Surrogate-model predictions

cubic MgPd(110) on an orthorhombic NdBO3(100) substrate; ML-predicted r2SCAN+rVV10 (remark: this method failed a lab check: work of separation); ideal work of separation: 1.1 J m⁻²
hexagonal NbB2(10-11) on a hexagonal Ru(0001) substrate; ML-predicted r2SCAN+rVV10; ideal work of separation: 4.2 J m⁻²